These calculated values have been blurred a little, so none is exact

Crystal  Symmetry  Case  Method  Remark  Result
monoclinic HfO2  -  C on O's site next to N on O's site  approximate HSE06  a level of C_O–N_O may be missing  +3/+2 charge-state transition energy above the VBM 2.76 eV
α-quartz SiO2  -  nearest-neighbor pair of substitutional nitrogen on the oxygen sublattice and a N_O substitution  approximate HSE06  the host may rearrange around N_O–N_O(0); N_O–N_O(0) may not be converged  transition level above valence band (0/-1) 4.77 eV
4H-SiC  -  complex of Cl on the C site and P on the Si site  approximate HSE06  Cl_C–P_Si(+4) may not be converged  thermodynamic +4/+3 level above the valence band 0.36 eV
baddeleyite (ZrO2)  -  substitutional Ta on the Zr sublattice paired with a vacant O site  approximate HSE06  -  (+2/+1) level measured from the valence band maximum 4.55 eV
wurtzite AlN  -  Ge_Al-V_N pair  approximate HSE06  -  transition level above valence band (+1/0) 3.35 eV
cubic BN  -  O substituting for N and the Mg-on-B substitution on neighbouring sites  approximate HSE06  at or just beyond a band edge in HSE06  location of ε(0/-2) above the valence band edge 6.37 eV
zinc-blende GaP  -  Ga monovacancy directly beside the Te-on-P substitution  approximate HSE06  -  E(0/-1) − E_VBM 0.48 eV
bixbyite In2O3  Ia-3  Zn_In-H_i pair  approximate HSE06  -  location of ε(+1/0) above the valence band edge 0.77 eV
β-Ga2O3  -  Ge on Ga's site next to Ge on Ga's site  approximate HSE06  at or just beyond a band edge in HSE06  ε(+2/0) − E_V 4.32 eV
zinc-blende GaAs  -  nearest-neighbor pair of a vacancy on the As site and Ga at an As site  approximate HSE06  Ga_As–v_As can rearrange into a lower defect  (+2/+1) level measured from the valence band maximum -0.47 eV
zircon, ZrSiO4  -  Al on Si's site next to P on Si's site  approximate HSE06  -  transition level for 0/-2 relative to the VBM 5.5 eV
β-Si3N4  P63/m  C_Si-Ti_Si complex  approximate HSE06  -  +1/0 ionization level above the VBM 0.92 eV
hexagonal GaN  -  Mn on Ga's site next to Si on Ga's site  approximate HSE06  -  +2/+1 ionization level above the VBM 0.44 eV
cubic diamond (C)  -  S at a C site next to S on the C site  approximate HSE06  -  thermodynamic charge transition level (-1/-2) from the valence band 5.11 eV
crystalline InGaZnO4, with Ga and Zn ordered in rows  -  nearest-neighbor pair of a vacant oxygen site and the gallium vacancy  approximate HSE06  the host may rearrange around v_Ga–v_O(+2); a lower state of v_Ga–v_O(+2) may be missing  E(+2/0) − E_VBM 1.24 eV
alpha-Al2O3  R-3c  Ca_Al-Zr_Al pair  approximate HSE06  -  ε(+1/0) above the valence band maximum 0.95 eV